# Machine-learning estimates for real and hypothetical materials (not first-principles results)

ML-HSE06 + SOC predicts that AlAs/AlAs0.375Sb0.625 on GaP(001) has an estimated band gap E_g of AlAs₀.₃₇₅Sb₀.₆₂₅ of 0.69 eV.